Output of a DFT surrogate for known or invented materials

N8 Si6 Sr1 [Imm2], substitutional P impurity at the N site, optimal growth conditions for forming the defect
functional: ML-r2SCAN with HSE06 band edges
remark: further charges may be stable
defect formation energy at mid-gap: 1.72 eV